A fitted model's guesses for known or invented materials (not first-principles results):

Formula	Symmetry	Functional	Remark	ω_max(Γ) [cm-1]
CsRbGeO3	P21/c, No. 14	ML-DFT-r2SCAN	without LO-TO splitting	813
SrAl2SiTeH2	Cmc21, No. 36	ML-DFT-r2SCAN	without LO-TO splitting	1604
Mg3IrO6	Ia-3, No. 206	ML-r2SCAN+U	without LO-TO splitting	737
CuGaMoO5	P-1, No. 2	ML-DFT-r2SCAN	without LO-TO splitting	877
C12H16N2O4S2	P21, No. 4	ML-r2SCAN+U+rVV10	without LO-TO splitting	3287
NbCoP2	Pnma	ML-DFT-r2SCAN	without LO-TO splitting	433
BaAl12O19	P1	ML-DFT-r2SCAN	without LO-TO splitting	917
InSbSe	Pnma	ML-r2SCAN+rVV10	without LO-TO splitting	214
InV2O6	C2, No. 5	ML-r2SCAN+U	without LO-TO splitting	813
BaLaIn4CuAu3	I4/mmm, No. 139	ML-DFT-r2SCAN	without LO-TO splitting	165
NiRhFeO4	Imma, No. 74	ML-r2SCAN+U	without LO-TO splitting	658
PtCdF6	C2/m, No. 12	ML-r2SCAN+rVV10	without LO-TO splitting	643